Machine-learning estimates for possibly hypothetical materials (not simulated directly)

With ML-r2SCAN meta-GGA, we obtain for Au8MnGe2 (C2/m) an imaginary part of the dielectric constant due to interband transitions at 2 eV of 19.5.

With ML-r2SCAN+rVV10 with HSE06 band edges, we obtain for the point defect N_Te in ScSiTe3 (P-31m) (remark: further charges may be stable) a (0/−1) acceptor level below the conduction band of 1.14 eV.